Approximate values from a learned model:

ML-r2SCAN+rVV10 predicts that a bilayer of Th₂PTe₂ (remark: this method failed a lab check) has a work of separation of 0.27 J/m². ML-r2SCAN with HSE06 band edges gives a BaSi₆/AlGaSb₂(110) stack (remark: this method failed a lab check) an electron barrier of 0.4 eV. ML-r2SCAN+rVV10 with HSE06 band edges predicts that Rh(001) on top of ZnTiO₃(0001) (ilmenite structure) has an electron barrier of 2.1 eV. ML-r²SCAN gives V₂PbRb₂O₈(0001) surface (No. 166) (from the bulk band edges) an ionization potential of 5.6 eV. ML-r²SCAN gives an ErPt₃/CdSe(0001) stack an interface energy of 0.4 J/m². ML-r2SCAN+rVV10 gives non-crystalline In-Ta-Sn-O (cation ratio In:Ta:Sn = 65:18:17) (remark: a learned potential made the glass) a density of 7.1 g/cm³. ML-r2SCAN+rVV10 predicts that As₂SeO₆(001) surface (No. 18) has an ionization potential of 7.0 eV. ML-r²SCAN gives Ag₂Pt₇Zr₄Hf₂ (No. 139) an estimated band gap of 0.0 eV.